# Approximate values from a learned model for possibly hypothetical materials (not simulated directly)

Calculations on ZrSiO₄(110) on top of Ga₂Se₃(010) with ML-r2SCAN+rVV10 with HSE06 band edges yield a valence band offset ΔEv (positive if lower in the substrate) of -3.77 eV.

Calculations on ScN(100) on top of TaON(100), fit 2 with ML-r2SCAN+rVV10 with HSE06 band edges yield a valence band offset ΔEv (positive if lower in the substrate) of 2.52 eV.

With ML-r2SCAN+rVV10 with HSE06 band edges, we obtain for ZrGeTe₄(010) on top of BP(100) a valence band offset ΔEv (positive if lower in the substrate) of 0.61 eV.

Calculations on C2/m Al2O3(100) on P63/mmc MoTe2(0001) with ML-r2SCAN+rVV10 with HSE06 band edges yield a valence band offset ΔEv (positive if lower in the substrate) of -2.79 eV.

Calculations on LiOH(001) on top of BaSnO₃(100) with ML-r2SCAN+rVV10 with HSE06 band edges yield a valence band offset ΔEv (positive if lower in the substrate) of -1.33 eV.

With ML-r2SCAN+rVV10 with HSE06 band edges, we obtain for P-3m1 Ge2As2Te5(0001) on P63/mmc BN(0001) a valence band offset ΔEv (positive if lower in the substrate) of 2.10 eV.

With ML-r2SCAN+rVV10 with HSE06 band edges, we obtain for PtO₂(110) on top of CsCl(110) a valence band offset ΔEv (positive if lower in the substrate) of 1.09 eV.

Calculations on La₂Zr₂O₇(110) on top of LaScO₃(001) with ML-r2SCAN+rVV10 with HSE06 band edges yield a valence band offset ΔEv (positive if lower in the substrate) of -0.08 eV.

Calculations on BP(110) on top of K₃OI(100) with ML-r2SCAN+rVV10 with HSE06 band edges yield a valence band offset ΔEv (positive if lower in the substrate) of -0.25 eV.

Calculations on SrF₂(111) on top of YAlO₃(110) with ML-r2SCAN+rVV10 with HSE06 band edges yield a valence band offset ΔEv (positive if lower in the substrate) of -2.50 eV.

With ML-r2SCAN+rVV10 with HSE06 band edges, we obtain for Cs₂ZrCl₆(111) on top of SiC₂N₄(110) a valence band offset ΔEv (positive if lower in the substrate) of -0.33 eV.

Calculations on Bi₄Te₃(101̄4) on top of YCuO₂(112̄0) with ML-r2SCAN+rVV10 with HSE06 band edges yield a valence band offset ΔEv (positive if lower in the substrate) of 1.53 eV.

With ML-r2SCAN+rVV10 with HSE06 band edges, we obtain for Rb₂P₃(001) on top of Mg₂Sn(110) a valence band offset ΔEv (positive if lower in the substrate) of -0.03 eV.

Calculations on monoclinic HfZrO₄(001) [ferroelectric hafnia (100)] on top of Cs₂O(101̄4) with ML-r2SCAN+rVV10 with HSE06 band edges yield a valence band offset ΔEv (positive if lower in the substrate) of -2.70 eV.

With ML-r2SCAN+rVV10 with HSE06 band edges, we obtain for MoSe₂(0001) on top of La₂Hf₂O₇(110) a valence band offset ΔEv (positive if lower in the substrate) of 1.31 eV.

With ML-r2SCAN+rVV10 with HSE06 band edges, we obtain for P2/c ScNbO4(11-1) on Pbam PbZrO3(001) a valence band offset ΔEv (positive if lower in the substrate) of -1.15 eV.

Calculations on Fd-3m ZnGa2O4(100) on Imma MgB7(010) with ML-r2SCAN+rVV10 with HSE06 band edges yield a valence band offset ΔEv (positive if lower in the substrate) of -3.34 eV.

With ML-r2SCAN+rVV10 with HSE06 band edges, we obtain for SiSe₂(010) on top of tetragonal PbTiO₃(100) a valence band offset ΔEv (positive if lower in the substrate) of -0.76 eV.

With ML-r2SCAN+rVV10 with HSE06 band edges, we obtain for cubic GaN(110) on top of InAs(110), fit 2 a valence band offset ΔEv (positive if lower in the substrate) of -1.43 eV.

With ML-r2SCAN+rVV10 with HSE06 band edges, we obtain for BaCO₃(101) on top of MgO(100) a valence band offset ΔEv (positive if lower in the substrate) of -0.87 eV.

Calculations on ScNiSb(110) on top of Ge(111) with ML-r2SCAN+rVV10 with HSE06 band edges yield a valence band offset ΔEv (positive if lower in the substrate) of -0.01 eV.

With ML-r2SCAN+rVV10 with HSE06 band edges, we obtain for AgInTe₂(001) on top of CsHgF₃(100) a valence band offset ΔEv (positive if lower in the substrate) of 1.62 eV.

With ML-r2SCAN+rVV10 with HSE06 band edges, we obtain for Cu₂GeSe₃(010) on top of InGaAs₂(100) [zincblende (110)] a valence band offset ΔEv (positive if lower in the substrate) of 0.15 eV.

With ML-r2SCAN+rVV10 with HSE06 band edges, we obtain for Ge₃N₄(101̄0) on top of cubic ZnS(110) a valence band offset ΔEv (positive if lower in the substrate) of -0.18 eV.